Estimates, from a fitted model

Columns: ML-estimated Vickers hardness [gigapascals]; ML-estimated energy of formation [eV/atom]; ML-estimated thermal conductivity [W/mK]; ML-estimated volume per atom [Å³]; ML-estimated Debye temperature [K]
Zr3C2N = 26.8 -1.4 41 12.62 700
CsO10 = 1.36 -0.22 1.1 16.71 186
Ag3SbS4 = 1.18 -0.17 0.49 23.6 180
GaCl4 = 0.76 -1.2 1.5 29.6 145
Tm2TeO2 = 5.3 -3.2 4.0 18.51 269
Zn2CO4 (R-3, #148) = 4.15 -1.7 2.7 11.53 375
Ti0.93Hf0.07N = 20.7 -1.8 48 9.79 782
AlCo0.9Cu0.1 = 6.5 -0.50 50 11.98 598
Ti3Mn7 = 10.5 -0.28 9 13.19 460
Pb2PtO3 = 2.84 -0.9 2.5 16.48 194
BaSiIn2Se6 = 3.08 -1.0 0.54 27.9 195
Al13N2 = 4.37 -0.21 29 15.93 497
Sn0.38Sb0.62Au = 1.68 -0.10 25 22.6 143
Al2Ca4Si5Zn3 = 4.80 -0.43 7.4 21.0 407
TbNi3C = 5.8 -0.40 13 12.60 312
FeMnCu = 3.34 0.03 23 12.81 368